Estimates, from a fitted model

Columns: ML-estimated elastic constant C44 [GPa]; ML-estimated total thermal conductivity [W/(m K)]; ML-estimated bulk modulus [GPa]; ML-estimated formation enthalpy [eV/atom]; ML-estimated shear modulus [GPa]
Er2Mg10Yb3 = 24.7 25.8 38.6 -0.13 22
F2 = 1.66 2.33 4.01 -0.22 3.5
Cu1.19Ru0.81 = 95 33.5 193 0.13 75
Co0.99B0.01 = 89 125 189 -0.01 79
RhSr = 18.2 30.7 55 -0.22 22
Nb0.414Co1.998Mo0.5821O0.0059 = 114 15.5 242 -0.11 100
Cr2Li3NaO8 = 25.3 2.71 44.8 -2.1 23
magnesium chloride fluoride (MgClF) = 24.0 5.9 49.7 -3.0 29
europium tribromide (EuBr3) = 9.6 1.14 23.8 -2.0 11
C2MgS6Sr = 17.2 1.46 36.4 -0.9 16
Mg0.35Fe0.65O = 78 6.4 154 -2.0 73
B2CNbNi2 = 102 20.6 246 -0.43 110
GeTi2 = 95 19.0 134 -0.65 80
Al2CLuRu2 = 76 8.3 175 -0.61 80
TaAgCl6 = 3.83 0.58 15.4 -1.3 5.8
Zr0.96Sb0.04 = 40.5 13.0 94 -0.19 38
In2.0016Ge0.0834S3 = 26.2 1.60 54 -0.71 21
AsCsH6 = 3.62 1.43 7.5 -0.06 4.8
PrBr2.85F0.15 = 14.3 0.59 31.0 -2.4 14
ZnGe2 = 29.2 24.0 65 0.02 33
Br6Cs2S = 8.5 0.56 13.5 -1.0 7.0
Rb0.1Cs0.9Cl = 7.4 0.66 17.9 -2.3 9
AsInS4 = 19.4 2.06 20.7 -0.35 12